Surrogate-model predictions

formula  theory  remark  work of separation [J/m2]
cubic ScPt(110) on a hexagonal WC(10-11) substrate  ML-predicted r2SCAN+rVV10  -  3.37
hexagonal Mg(0001) on a monoclinic Pd5B2(100) substrate  ML-predicted r2SCAN+rVV10  -  2.9
orthorhombic Y3Ge5(001) on a tetragonal V8N(100) substrate  ML-predicted r2SCAN+rVV10  -  3.65
Pnma MoGe2(001) on I41/amd YPO4(100)  ML-predicted r2SCAN+rVV10  this method failed a lab check: work of separation  1.18
interface between Tl(0001) and Si-terminated Mo5Si3(110)  ML-predicted r2SCAN+rVV10  this method has passed no lab check, and failed one on pairs that react  1.2
hexagonal PdTe(0001) on a L12 ThRh3(111) substrate  ML-predicted r2SCAN+rVV10  -  2.5
cubic LaZn(110) on a rhombohedral NaN3(01-12) substrate  ML-predicted r2SCAN+rVV10  this method failed a lab check: work of separation  0.82
α-W(110) on a cubic LaSb(100) substrate  ML-predicted r2SCAN+rVV10  -  2.31
tetragonal KInTe2(100) on a rhombohedral KSmS2(0001) substrate  ML-predicted r2SCAN+rVV10  -  0.26
cubic Laves phase LuIr2(111) on a H-phase Ti2AlN(0001) substrate  ML-predicted r2SCAN+rVV10  -  5.85
interface between Cr(110) and Pd2Si(0001)  ML-predicted r2SCAN+rVV10  this method has passed no lab check, and failed one on pairs that react  3.33
Cmmm Ta5B6(010) on Pm-3m BaZrO3(100)  ML-predicted r2SCAN+rVV10  this method failed a lab check: work of separation  1.56
hexagonal ZrNi3(0001) on a hexagonal BeO(0001)B substrate  ML-predicted r2SCAN+rVV10  this method failed a lab check: work of separation  2.15
trigonal Ti3O(0001) on an orthorhombic ScAlN2(100) [wurtzite (11-20)] substrate  ML-predicted r2SCAN+rVV10  this method failed a lab check: work of separation  3.93
cubic NiAl(110) on a tetragonal Nb3B2(100) substrate  ML-predicted r2SCAN+rVV10  -  4.11
tetragonal Sn(101) on a cubic TaN(100) substrate  ML-predicted r2SCAN+rVV10  -  1.5
hexagonal TaSi2(10-10) on a triclinic Te3SeO8(001) substrate  ML-predicted r2SCAN+rVV10  this method failed a lab check: work of separation  2.59
tetragonal PdHg(110) on a trigonal SiO2(10-10) substrate  ML-predicted r2SCAN+rVV10  this method failed a lab check: work of separation  1.53
hexagonal NbB2(0001) on a tetragonal PbTiO3(100) substrate  ML-predicted r2SCAN+rVV10  this method failed a lab check: work of separation  2.9
pyrochlore Gd2Sn2O7(110) on a monoclinic HfS3(001) substrate  ML-predicted r2SCAN+rVV10  -  0.34
P6/mmm YCu5(0001) on P-4m2 AlInAs2(001) [zincblende (100)]  ML-predicted r2SCAN+rVV10  this method failed a lab check: work of separation  1.8
interface between CuPd(110) and baddeleyite-structured HfO2(001)  ML-predicted r2SCAN+rVV10  this method failed a lab check: a work of adhesion's change between two substrates  1.4
tetragonal FePt(001) on a cubic TmMg(100) substrate  ML-predicted r2SCAN+rVV10  -  3.99
antifluorite Na2Te(110) on a tetragonal LiOH(001) substrate  ML-predicted r2SCAN+rVV10  -  0.32
orthorhombic Ni3B(010) on a tetragonal Co2B(101) substrate  ML-predicted r2SCAN+rVV10  -  4.88
P6/mmm LaZn5(0001) on Fm-3m Ni(100)  ML-predicted r2SCAN+rVV10  -  3.78
face-centered cubic Pd(110) on a tetragonal BiOBr(001) substrate  ML-predicted r2SCAN+rVV10  this method failed a lab check: work of separation  0.78
hexagonal TiB2(10-11) on an orthorhombic TlF(100) substrate  ML-predicted r2SCAN+rVV10  this method failed a lab check: work of separation  0.59
rhombohedral LaAlO3(10-14) on a cubic antiperovskite K3AuO(110) substrate  ML-predicted r2SCAN+rVV10  -  0.61
α-Th(100) on an orthorhombic FeP2(101) substrate  ML-predicted r2SCAN+rVV10  this method failed a lab check: work of separation  3.54
hexagonal WS2(0001) on a rhombohedral MgPdF6(01-12) substrate  ML-predicted r2SCAN+rVV10  -  0.29
cubic FeCo(110) on a tetragonal ZnSnP2(110) substrate  ML-predicted r2SCAN+rVV10  this method failed a lab check: work of separation  2.71